Approximate values: calculated results with some random noise added.

System: a-Ti$_{0.50}$Si$_{0.50}$/Si (contact sample 13, dopant: B_Si, plane 5, site 1, NN: 4 Si); functional: approximate r²SCAN (VASP, relaxed, k points: 4); shift in the Schottky barrier for electrons: 1.02 eV.
The shift in the Schottky barrier for electrons that approximate r²SCAN (VASP, relaxed) assigns to In_Si at the a-Ti$_{0.50}$Si$_{0.50}$/Si contact (sample 10, plane 1, site 2, neighbours: 2 Ti, 2 Si) is about 0.1 eV.
Density functional theory with approximate r²SCAN (VASP, relaxed) puts the shift in the Schottky barrier for electrons for Al for Si in plane 2 (site 1, with 4 Si as neighbours) at a contact of amorphous Zr0.50Si0.50 on Si, sample 1 at about 0.34 eV.
The shift in the Schottky barrier for electrons obtained with approximate r²SCAN (VASP, unrelaxed, k points: 4, spin orbit: False) for a-Ti$_{0.50}$Si$_{0.50}$/Si (contact sample 17, dopant: Sb_Si, plane 3, site 1, NN: 4 Si) is about -0.53 eV.
The shift in the Schottky barrier for electrons for wide sample 4 of the a-Ti$_{0.50}$(Si,Ge)0.50/Si$_{0.5}$Ge$_{0.5}$ interface with the Ge atom at film site 15 replaced by In (coordination shell of 5 Ti, 2 Ge and 2 Si), according to approximate HSE06 (VASP, unrelaxed, spin orbit: False), is about -0.10 eV.
System: B_Si at the a-Ti$_{0.33}$Si$_{0.67}$/Si contact (sample 1, plane 2, site 4, neighbours: 1 Ti, 4 Si); functional: approximate r²SCAN (Ansatz, unrelaxed); shift in the Schottky barrier for electrons: about 0.15 eV.
Q: What is the approximate HSE06 + spin-orbit coupling shift in the Schottky barrier for electrons for the Sn-doped a-Ti$_{0.50}$Si$_{0.50}$/Si contact (sample 7, dopant on Si site 1 in the film, coordination 3 Ti + 2 Si)? A: about 0.1 eV.
For In for Si in plane 2 (site 1, with 4 Si as neighbours) at a contact of amorphous Pt0.50Si0.50 on Si, sample 1, the shift in the Schottky barrier for electrons expected from approximate r²SCAN (VASP, relaxed, spin orbit: False) is -0.18 eV.
Approximate r²SCAN (Ansatz, on VASP's structure) puts the shift in the Schottky barrier for electrons for a-Ti$_{0.50}$Si$_{0.50}$/Si (contact sample 15, dopant: As_Si, plane 4, site 4, NN: 4 Si) at -0.67 eV.
